ruthenium arsenide (Ru3As2) (P2_1/c, #14) by ML-r²SCAN+rVV10 → formation enthalpy -0.19 eV per atom
ZnSn2 (Fm-3m), Zn and Sn on each other's sites, charge: 0 by ML-DFT-r2SCAN → site-exchange energy for two neighboring atoms 0.55 eV
Zr2FeAl intermetallic (Fm-3m, #225), (111) surface by ML-DFT-r2SCAN → work function Φ 3.64 eV
potassium lanthanum copper selenide (KLa2CuSe4) (Cmcm, #63) by ML-DFT-HSE06 → estimated band gap E_g 1.78 eV
P-3m1 SrMg2Sb2(0001) on F-43m CdS(110) by ML-r²SCAN+rVV10 with HSE06 band edges → barrier height for holes going from SrMg2Sb2 to CdS 1.37 eV
Zr5Si3 on a GaN(10-10) substrate by ML-DFT-r2SCAN → interfacial energy per unit area (γ_int) 0.70 J/m^2
titanium tin oxide (Ti3Sn7O20) (Cmmm, #65), substitutional carbon impurity at the oxygen site by ML-r²SCAN with HSE06 band edges (remark: further charges may be stable) → trap level E_t − E_v (0/-1) 2.58 eV
Ca2EuF8Fr2Sn2 (P3m1, #156), at 300 K by ML-DFT-r2SCAN → lattice thermal conductivity κ_l in the absence of isotopic disorder 1.11 W/(m K)